Approximate values from a learned model for possibly hypothetical materials (not simulated directly)

With ML-HSE06, we obtain for Mg2WMoO6 (P1) a predicted electronic band gap of 1.34 eV.